Machine-learning estimates:

crystal, symmetry, system, theory, result
KAs2HO6, P1, "neutral O vacancy, O-rich", ML-r2SCAN, formation energy 1.47 eV
Ir with N in solid solution (750 K), -, -, ML-r2SCAN, free energy of segregation to grain boundaries -1.12 eV
hexagonal WSe₂(0001) with a cubic CaO(100) overlayer, -, -, ML-r2SCAN+rVV10 with HSE06 band edges, valence offset (film less substrate) -0.39 eV
LiBaSb, P3m1, carriers: electrons, ML-HSE06 with spin-orbit coupling where it matters, mean electron effective mass 0.42 m_e
Hf4GaC2, Cmcm, -, ML-r2SCAN+rVV10, estimated band gap 0.00 eV
Y₂Ir, Fm3̄m, -, ML-r2SCAN, phonon-limited resistivity at 300 K 53 μΩ cm
BaGa₂Ag₂Se₇, C2, -, ML-r2SCAN and r2SCAN+rVV10, static dielectric constant 13.3
La₆Bi₂BTe₃, C2/m, -, ML-r2SCAN+rVV10, bulk modulus 56 GPa